Surrogate-model predictions

| compound | method | remark | interface separation energy [J/m2] |
|---|---|---|---|
| ZrMo2(100) [Fd-3m]/HfO2(001) [P42/nmc] interface | ML-r²SCAN+rVV10 | this method failed a lab check: work of separation | 1.95 |